* HoSeBr (space group Pmmn, No. 59), hydrogen in an interstitial position: an ML model of the study of a defect (r2SCAN+rVV10, against HSE06's band edges) (remark: further charges may be stable) defect's formation energy in mid-gap, under the growth that favours it 1.84 eV
* Ag2InBS4 (space group I-4, No. 82), indium vacancy, under the most favorable growth conditions for the defect: ML-r2SCAN with HSE06 band edges (remark: further charges may be stable) formation energy with Fermi level in mid gap 1.77 eV
* SrHfS3 (space group Pnma), interstitial H: an ML model of the study of a defect (r2SCAN, against HSE06's band edges) (remark: further charges may be stable) defect's formation energy in mid-gap, under the growth that favours it 0.89 eV
* InGa3N4 (space group Cm, No. 8), dysprosium substituting for indium: an ML model of the study of a defect (r2SCAN, against HSE06's band edges) (remark: further charges may be stable) defect's formation energy in mid-gap, under the growth that favours it 1.24 eV
* sanbornite (BaSi2O5), rubidium substituting for barium, under the most favorable growth conditions for the defect: ML-r2SCAN with HSE06 band edges (remark: further charges may be stable) formation energy with Fermi level in mid gap 0.21 eV
* Al2O3 (space group Pna2_1, No. 33), titanium substituting for aluminum, under the most favorable growth conditions for the defect: ML-r2SCAN with HSE06 band edges (remark: further charges may be stable) formation energy with Fermi level in mid gap 0.18 eV
* Mg2Si2AsP3 (space group C2), Al on Mg's site, in the growth that favours it most: ML-r2SCAN with HSE06 band edges (remark: further charges may be stable) formation energy with Fermi level in mid gap 0.22 eV
* Li2Mg2(SO4)3 (space group Pbcn, No. 60), aluminum substituting for lithium, under the most favorable growth conditions for the defect: ML-r2SCAN with HSE06 band edges (remark: further charges may be stable) formation energy with Fermi level in mid gap 3.34 eV
* C16H12N6O2 (space group P2_1/c, No. 14), sulfur substituting for nitrogen, under the most favorable growth conditions for the defect: ML-r2SCAN with HSE06 band edges (remark: further charges may be stable) formation energy with Fermi level in mid gap 1.35 eV
* Mg2HgCdO4 (space group I-42m, No. 121), cadmium on the mercury site, under the most favorable growth conditions for the defect: ML-r2SCAN with HSE06 band edges (remark: further charges may be stable) formation energy with Fermi level in mid gap -0.07 eV
* GaAlN2 (space group P-4m2, No. 115), carbon substituting for nitrogen: an ML model of the study of a defect (r2SCAN, against HSE06's band edges) (remark: further charges may be stable) defect's formation energy in mid-gap, under the growth that favours it 2.58 eV
* BaSr4CaTe2O12 (space group P2/m, No. 10), europium substituting for calcium, under the most favorable growth conditions for the defect: ML-r2SCAN with HSE06 band edges (remark: further charges may be stable) formation energy with Fermi level in mid gap -0.33 eV
* Ag3Rb3P2S8 (space group P1, No. 1), hydrogen in an interstitial position: an ML model of the study of a defect (r2SCAN, against HSE06's band edges) (remark: further charges may be stable) defect's formation energy in mid-gap, under the growth that favours it 1.61 eV
* SrAgP (space group P6_3/mmc, No. 194), lanthanum substituting for strontium, under the most favorable growth conditions for the defect: ML-r2SCAN with HSE06 band edges (remark: further charges may be stable) formation energy with Fermi level in mid gap 0.83 eV
* Cd3SeS2 (space group Cc, No. 9), cadmium vacancy, under the most favorable growth conditions for the defect: ML-r2SCAN with HSE06 band edges (remark: further charges may be stable) formation energy with Fermi level in mid gap 2.10 eV
* Ca3HfZr2N6 (space group C2/m), Ni on Hf's site, in the growth that favours it most: ML-r2SCAN with HSE06 band edges (remark: further charges may be stable) formation energy with Fermi level in mid gap 3.14 eV
* Cs6SBr4 (space group R-3c, No. 167), fluorine in an interstitial position, under the most favorable growth conditions for the defect: ML-r2SCAN+rVV10 with HSE06 band edges (remark: further charges may be stable) formation energy with Fermi level in mid gap 0.34 eV
* SnO2 (space group P-3m1, No. 164), titanium substituting for tin, under the most favorable growth conditions for the defect: ML-r2SCAN+rVV10 with HSE06 band edges (remark: further charges may be stable) formation energy with Fermi level in mid gap 0.37 eV
* Ba3Ra3Bi4O12 (space group Cmce, No. 64), barium vacancy, under the most favorable growth conditions for the defect: ML-r2SCAN with HSE06 band edges (remark: further charges may be stable) formation energy with Fermi level in mid gap 0.79 eV
* ScMg2NbN4 (space group Pmn2_1, No. 31), yttrium substituting for scandium, under the most favorable growth conditions for the defect: ML-r2SCAN with HSE06 band edges (remark: further charges may be stable) formation energy with Fermi level in mid gap 0.34 eV
* TiGe2O6 (space group C2/c, No. 15), ruthenium substituting for germanium, under the most favorable growth conditions for the defect: ML-r2SCAN with HSE06 band edges (remark: further charges may be stable) formation energy with Fermi level in mid gap 1.13 eV
* Ag2Al2Te3S (space group C2, No. 5), carbon substituting for tellurium, under the most favorable growth conditions for the defect: ML-r2SCAN+rVV10 with HSE06 band edges (remark: further charges may be stable) formation energy with Fermi level in mid gap 3.26 eV
* Mg2HgSe3 (space group Cc, No. 9), calcium substituting for mercury: an ML model of the study of a defect (r2SCAN, against HSE06's band edges) (remark: further charges may be stable) defect's formation energy in mid-gap, under the growth that favours it 0.76 eV
* Ba5Ti2O9 (space group P321), interstitial O, in the growth that favours it most: ML-r2SCAN with HSE06 band edges (remark: further charges may be stable) formation energy with Fermi level in mid gap 0.46 eV
* Li5Nd4Ge4O16F (space group I-4), O on F's site, in the growth that favours it most: ML-r2SCAN with HSE06 band edges (remark: further charges may be stable) formation energy with Fermi level in mid gap 0.16 eV
* CsLaMnTe3 (space group Cmcm, No. 63), cesium on the manganese site, under the most favorable growth conditions for the defect: ML-r2SCAN+rVV10 with HSE06 band edges (remark: further charges may be stable) formation energy with Fermi level in mid gap 1.84 eV
* AgCuAl2Te4 (space group I-42m, No. 121), silicon substituting for aluminum, under the most favorable growth conditions for the defect: ML-r2SCAN+rVV10 with HSE06 band edges (remark: further charges may be stable) formation energy with Fermi level in mid gap 0.97 eV
* Be2Si2AsP3 (space group C2, No. 5), aluminum substituting for beryllium, under the most favorable growth conditions for the defect: ML-r2SCAN with HSE06 band edges (remark: further charges may be stable) formation energy with Fermi level in mid gap 0.29 eV
* SrSc2Hf4S12 (space group Cmc2_1, No. 36), sulfur on the strontium site, under the most favorable growth conditions for the defect: ML-r2SCAN with HSE06 band edges (remark: further charges may be stable) formation energy with Fermi level in mid gap 1.27 eV
* BaF2 (space group Pnma), interstitial F, in the growth that favours it most: ML-r2SCAN with HSE06 band edges (remark: further charges may be stable) formation energy with Fermi level in mid gap -0.80 eV
* In3GaO6 (space group Ia-3, No. 206), tin substituting for gallium, under the most favorable growth conditions for the defect: ML-r2SCAN with HSE06 band edges (remark: further charges may be stable) formation energy with Fermi level in mid gap -1.46 eV
* Mg2Hg2Se3S (space group P3_112, No. 151), selenium on the mercury site, under the most favorable growth conditions for the defect: ML-r2SCAN with HSE06 band edges (remark: further charges may be stable) formation energy with Fermi level in mid gap 1.40 eV